Neural-network predictions for possibly hypothetical materials (not calculations):

ML-r2SCAN meta-GGA predicts that Ta4S9(S2) (C2) has an enthalpy of formation of -0.96 eV per atom.